These calculated values have been blurred a little, so none is exact

HfO2 (Pca21), one Al atom in place of a host Hf atom with the Al-on-Hf substitution as its nearest neighbour; approximate HSE06 (remark: the host may rearrange around Al_Hf–Al_Hf(0); the host may rearrange around Al_Hf(+1)); binding energy at E_F = the host's own trapped hole's level 1.03 eV